Estimated by a model fitted to DFT

Ag(001) on Ti-ended Ti2AlN(0001) (211 MAX structure) was studied in estimated r²SCAN+rVV10 (remark: this method has passed no lab check, and failed one on pairs that react), where its work of separation equals 3.3 J m-2.

Within estimated r²SCAN+rVV10, the Mo(110)–B-terminated TaB₂(0001) (aluminium diboride structure) interface (remark: this method has passed no lab check, and failed one on pairs that react) is found to have a work of separation of 4.8 J m-2.